crystal  symmetry  case  theory  CV/V [MJ/(m³ K)]
triclinic Sc7In9Ge2Te26  P1, triclinic  at 300 K  ML-r²SCAN+rVV10  1.22
orthorhombic Zn2SiO4  Pnma, orthorhombic  at 300 K  ML-r²SCAN+U  2.33